Output of a DFT surrogate for materials that may not exist.

CaMgAsF [P4/nmm]
functional: ML-HSE06 hybrid DFT
predicted E_gap: 2.32 eV

NaMg4As3 (sodium magnesium arsenide) [R-3m]
functional: ML-HSE06 hybrid DFT
predicted E_gap: 1.59 eV